Machine-learning estimates, not calculations

{"compound": "cubic zinc monoselenide", "system": "lutetium dopant on a zinc site adjacent to a silver dopant on a zinc site", "method": "ML-estimated HSE06", "E_bind (energy cost of separating the pair) for Ag_Zn^-1 + Lu_Zn^+1 ⇌ (Ag_Zn-Lu_Zn)^0 [eV]": 0.41}
{"compound": "wurtzite gallium mononitride", "space_group": "P63mc", "system": "selenium dopant on a nitrogen site adjacent to a germanium dopant on a gallium site", "method": "ML-estimated HSE06", "E_bind (energy cost of separating the pair) for Fermi level in the middle of the gap [eV]": -0.7}
{"compound": "periclase (magnesium monoxide)", "system": "nitrogen dopant on an oxygen site adjacent to an arsenic dopant on an oxygen site", "method": "ML-estimated HSE06", "E_bind (energy cost of separating the pair) for As_O^0 + N_O^-1 ⇌ (As_O-N_O)^-1 [eV]": 0.36}
{"compound": "beta-gallium sesquioxide", "space_group": "C2/m", "system": "missing gallium atom adjacent to a molybdenum dopant on a gallium site", "method": "estimated HSE06", "E_bind (energy cost of separating the pair) for Mo_Ga^+1 + v_Ga^-3 ⇌ (Mo_Ga-v_Ga)^-2 [eV]": 1.54}
{"compound": "anatase titanium(IV) oxide", "space_group": "I41/amd", "system": "gallium dopant on a titanium site adjacent to a carbon dopant on a titanium site", "method": "ML-estimated HSE06", "E_bind (energy cost of separating the pair) for neutral pair from neutral constituents [eV]": 0.52}
{"compound": "tetragonal SrTiO3", "space_group": "I4/mcm", "system": "Fe on Sr's site next to interstitial F", "method": "ML-HSE06", "E_bind (energy cost of separating the pair) for Fe_Sr^0 + F_i^-1 ⇌ (Fe_Sr-F_i)^-1 [eV]": 0.21}
{"compound": "BN", "space_group": "F-43m", "system": "interstitial H next to interstitial Li", "method": "estimated HSE06", "E_bind (energy cost of separating the pair) for Fermi level at the conduction band minimum [eV]": 1.71}
{"compound": "4H-carborundum", "space_group": "P63mc", "system": "nickel interstitial defect adjacent to a hydrogen interstitial defect", "method": "estimated HSE06", "E_bind (energy cost of separating the pair) for Fermi level at the conduction band minimum [eV]": 0.44}
{"compound": "alpha-Al2O3", "space_group": "R-3c", "system": "Ga on Al's site next to Sn on Al's site", "method": "surrogate HSE06", "E_bind (energy cost of separating the pair) for Fermi level at the conduction band minimum [eV]": -0.22}
{"compound": "monoclinic hafnium(IV) oxide", "system": "iron interstitial defect adjacent to a barium dopant on a hafnium site", "method": "surrogate HSE06", "E_bind (energy cost of separating the pair) for Ba_Hf^-2 + Fe_i^+1 ⇌ (Ba_Hf-Fe_i)^-1 [eV]": 0.87}
{"compound": "InGaZnO4 (indium gallium zinc oxide)", "space_group": "P2/m", "system": "missing indium atom adjacent to an yttrium dopant on a gallium site, an ordered alloy", "method": "estimated HSE06", "E_bind (energy cost of separating the pair) for Y_Ga^0 + v_In^0 ⇌ (Y_Ga-v_In)^0 [eV]": 0.49}
{"compound": "2H-moly disulfide", "system": "tantalum dopant on a molybdenum site adjacent to a hafnium dopant on a molybdenum site", "method": "surrogate HSE06", "E_bind (energy cost of separating the pair) for neutral pair from neutral constituents [eV]": -0.03}
{"compound": "diamond (carbon)", "system": "potassium interstitial defect adjacent to a copper interstitial defect", "method": "ML-HSE06", "E_bind (energy cost of separating the pair) for neutral pair from neutral constituents [eV]": 2.89}
{"compound": "monoclinic zirconium(IV) oxide", "space_group": "P21/c", "system": "phosphorus dopant on a zirconium site adjacent to a gallium dopant on an oxygen site", "method": "ML-predicted HSE06", "E_bind (energy cost of separating the pair) for Ga_O^+1 + P_Zr^+1 ⇌ (Ga_O-P_Zr)^+2 [eV]": 2.23}
{"compound": "cubic yttrium sesquioxide", "space_group": "Ia-3", "system": "strontium dopant on an yttrium site adjacent to an iron dopant on an yttrium site", "method": "ML-HSE06", "E_bind (energy cost of separating the pair) for Fe_Y^-2 + Sr_Y^-1 ⇌ (Fe_Y-Sr_Y)^-3 [eV]": -0.4}
{"compound": "zinc-blende gallium monophosphide", "space_group": "F-43m", "system": "sulfur dopant on a phosphorus site adjacent to a fluorine dopant on a phosphorus site", "method": "surrogate HSE06", "E_bind (energy cost of separating the pair) for F_P^-2 + S_P^+1 ⇌ (F_P-S_P)^-1 [eV]": 1.25}